Rough figures, taken from calculations and perturbed at random.

The value we adopt for the approximate HSE06 + SOC conduction band step from In$_{0.4375}$Ga$_{0.5625}$P to Al$_{0.375}$Ga$_{0.625}$As$_{0.9375}$P$_{0.0625}$ of In0.4375Ga0.5625P/Al0.375Ga0.625As0.9375P0.0625 on GaAs(001) is 0.0 eV.
Note on the Ga$_{0.25}$Al$_{0.75}$As/Al$_{0.3125}$Ga$_{0.6875}$As$_{0.9375}$P$_{0.0625}$ interface grown on GaAs(001): conduction band step from Al$_{0.75}$Ga$_{0.25}$As to Al$_{0.3125}$Ga$_{0.6875}$As$_{0.9375}$P$_{0.0625}$ with approximate HSE06 + SOC is about 0.01 eV.
Property: conduction band step from MgS to Zn$_{0.9375}$Cd$_{0.0625}$Se; system: the MgS/Cd$_{0.0625}$Zn$_{0.9375}$Se interface grown on GaAs(001); approximate HSE06 + SOC value: -0.75 eV.
Checked the approximate HSE06 + SOC conduction band step from Hg$_{0.625}$Mg$_{0.375}$S to CdS$_{0.25}$Se$_{0.75}$ for the Mg$_{0.375}$Hg$_{0.625}$S/CdSe$_{0.75}$S$_{0.25}$ interface grown on InP(110) and got about 0.3 eV.
For a system consisting of the AlSb$_{0.1875}$P$_{0.8125}$/Ga$_{0.125}$Al$_{0.875}$As interface grown on GaAs(001), the approximate HSE06 + SOC conduction band step from AlP$_{0.8125}$Sb$_{0.1875}$ to Al$_{0.875}$Ga$_{0.125}$As is 0.45 eV.
Approximate dielectric-dependent hybrid + SOC | the PbSnO$_{3}$/LaScO$_{3}$ interface grown on PbSnO$_{3}$(001) (remark: this method failed a lab check: barrier for electrons) | conduction band step from PbSnO$_{3}$ to LaScO$_{3}$ | 2.2 eV
With approximate HSE06 + SOC, the conduction band step from In$_{0.375}$Al$_{0.625}$P to GaAs$_{0.8125}$P$_{0.1875}$ for the Al$_{0.625}$In$_{0.375}$P/GaP$_{0.1875}$As$_{0.8125}$ interface grown on Al$_{0.8125}$Ga$_{0.1875}$As(110) is about 0.04 eV.
The approximate HSE06 + SOC functional places the conduction band step from MgSe$_{0.875}$Te$_{0.125}$ to CdSe for the MgTe$_{0.125}$Se$_{0.875}$/CdSe interface grown on Hg$_{0.4375}$Cd$_{0.5625}$Se(110) at -1.3 eV.
For the Al$_{0.6875}$In$_{0.3125}$N/Ga$_{0.625}$In$_{0.375}$N interface grown on In$_{0.375}$Ga$_{0.625}$N(0001), approximate HSE06 + SOC gives the conduction band step from In$_{0.3125}$Al$_{0.6875}$N to In$_{0.375}$Ga$_{0.625}$N as -0.80 eV.
For the Ge/GaAs$_{0.375}$P$_{0.4375}$Sb$_{0.1875}$ interface grown on Ge(110) (remark: this method failed a lab check: barrier for electrons), the approximate HSE06 + SOC conduction band step from Ge to GaAs$_{0.375}$P$_{0.4375}$Sb$_{0.1875}$ is 0.3 eV.
The entry for the GaP$_{0.625}$As$_{0.375}$/AlP interface grown on In$_{0.0625}$Al$_{0.9375}$P(001) records the approximate HSE06 + SOC conduction band step from GaAs$_{0.375}$P$_{0.625}$ to AlP as -0.74 eV.
The entry for the Al$_{0.3125}$In$_{0.6875}$As/Al$_{0.3125}$Ga$_{0.6875}$As$_{0.6875}$Sb$_{0.3125}$ interface grown on InP(001) records the approximate HSE06 + SOC conduction band step from In$_{0.6875}$Al$_{0.3125}$As to Al$_{0.3125}$Ga$_{0.6875}$As$_{0.6875}$Sb$_{0.3125}$ as about 0.25 eV.
The approximate dielectric-dependent hybrid + SOC result for the conduction band step from LaAlO$_{3}$ to YAlO$_{3}$ of the LaAlO$_{3}$/YAlO$_{3}$ interface grown on LaAlO$_{3}$(001) (remark: this method failed a lab check: barrier for electrons) is about 1.96 eV.
For the MgSe$_{0.375}$S$_{0.625}$/Mg$_{0.625}$Hg$_{0.375}$Se interface grown on InP(001), approximate HSE06 + SOC gives the conduction band step from MgS$_{0.625}$Se$_{0.375}$ to Hg$_{0.375}$Mg$_{0.625}$Se as -1.43 eV.
In this work, the conduction band step from YAl$_{0.25}$In$_{0.75}$O$_{3}$ to PbHfO$_{3}$ for the YIn$_{0.75}$Al$_{0.25}$O$_{3}$/PbHfO$_{3}$ interface grown on BaHf$_{0.5}$Ge$_{0.5}$O$_{3}$(001) (remark: this method failed a lab check: barrier for electrons) at the approximate dielectric-dependent hybrid + SOC level is -0.94 eV.
